Estimated by a model fitted to DFT

According to estimated HSE06, the Ag_Zr-P_Hf pair in Hf0.5Zr0.5O2 in hafnia's polar orthorhombic form, with Hf and Zr in alternate (001) planes (remark: shallow levels aren't counted) has a ε(+2/+1) − E_V of 0.43 eV.
According to ML-predicted HSE06, an Al_Si substitution paired with interstitial fluorine in 4H-SiC (remark: shallow levels aren't counted) has a 0/-2 ionization level above the VBM of 1.59 eV.